Predictions of a model fitted to DFT for known or invented materials (not calculations).

When Ca8Au2Sn (C2/m) is calculated with ML-r2SCAN, the imaginary part of the interband dielectric function at 1.25 eV is 24.6.
We ran ML-r2SCAN on hexagonal BaRh₂In₃ (P6/mmm) and found that its imaginary part of the interband dielectric function at 1.25 eV is 18.6.
When orthorhombic CuNb₄Bi₂ (Cmmm) is calculated with ML-r²SCAN+rVV10, the imaginary part of the interband dielectric function at 1.25 eV is 31.4.
We ran ML-r2SCAN on tetragonal Rh₄Ga₃Ge (P4/mmm) and found that its imaginary part of the interband dielectric function at 1.25 eV is 20.4.
We ran ML-r2SCAN on Sr6Ru2Au (Immm) and found that its imaginary part of the interband dielectric function at 1.25 eV is 21.3.
When orthorhombic Cu₉Sb₂S₄O₂ (Pnc2) is calculated with ML-r²SCAN+rVV10, the imaginary part of the interband dielectric function at 1.25 eV is 7.8.
When hexagonal Ni₆SnC₂ (P6̄2m) is calculated with ML-r2SCAN, the imaginary part of the interband dielectric function at 1.25 eV is 28.0.
When CaMnAlGaIr (P4/nmm) is calculated with ML-r2SCAN, the imaginary part of the interband dielectric function at 1.25 eV is 25.7.
We ran ML-r2SCAN on tetragonal CaNbZn₂Ge₄ (I4/mmm) and found that its imaginary part of the interband dielectric function at 1.25 eV is 32.0.
When hexagonal Pt₂ZnC (P6₃/mmc) is calculated with ML-r2SCAN, the imaginary part of the interband dielectric function at 1.25 eV is 23.4.
We ran ML-r2SCAN on cubic Fe₉Co₃Sn₄Ge₄ (Im3̄m) and found that its imaginary part of the interband dielectric function at 1.25 eV is 31.9.
When PdCoB2 (Pmc21) is calculated with ML-r2SCAN, the imaginary part of the interband dielectric function at 1.25 eV is 30.0.
When LaNi2Tl2 (P4/nmm) is calculated with ML-r2SCAN, the imaginary part of the interband dielectric function at 1.25 eV is 23.1.
We ran ML-r2SCAN on ZrMn2Cu3N2 (P4/mmm) and found that its imaginary part of the interband dielectric function at 1.25 eV is 22.5.
We ran ML-r2SCAN on orthorhombic MgTi₃ (Pmmn) and found that its imaginary part of the interband dielectric function at 1.25 eV is 37.3.
We ran ML-r2SCAN on rhombohedral Al₄Pt₂Au (R3̄m) and found that its imaginary part of the interband dielectric function at 1.25 eV is 19.9.
When orthorhombic CaAuGa₂Sn (Imm2) is calculated with ML-r2SCAN, the imaginary part of the interband dielectric function at 1.25 eV is 28.5.
We ran ML-r2SCAN on monoclinic PdZnP (P2₁/c) and found that its imaginary part of the interband dielectric function at 1.25 eV is 21.0.
We ran ML-r2SCAN on monoclinic Sm₇UCuSn₈Pt₇ (P2₁/m) and found that its imaginary part of the interband dielectric function at 1.25 eV is 25.3.
When orthorhombic YHf₂ThN₄ (Imma) is calculated with ML-r2SCAN, the imaginary part of the interband dielectric function at 1.25 eV is 6.0.
We ran ML-r2SCAN on orthorhombic NaMgTl₅Cu₃Pd₅ (C222) and found that its imaginary part of the interband dielectric function at 1.25 eV is 29.9.
When Sc6Al2SbRh4 (Amm2) is calculated with ML-r2SCAN, the imaginary part of the interband dielectric function at 1.25 eV is 27.4.
When orthorhombic Ni₂AlGe₃ (C222₁) is calculated with ML-r2SCAN, the imaginary part of the interband dielectric function at 1.25 eV is 29.5.
We ran ML-r2SCAN on tetragonal Y₂NiSe (I4̄m2) and found that its imaginary part of the interband dielectric function at 1.25 eV is 15.9.